hexagonal Mg5Pd4Zn4 in P-6; ML-DFT-r2SCAN; energy of formation -0.47 eV per atom
trigonal EuAl2Si2 in P-3m1; ML-DFT-r2SCAN; energy of formation -0.43 eV per atom
ZnSiHf2 in I-42d; ML-r²SCAN+rVV10; energy of formation -0.48 eV per atom
Cu11Au7Si2 in C2/m; ML-DFT-r2SCAN; energy of formation -0.02 eV per atom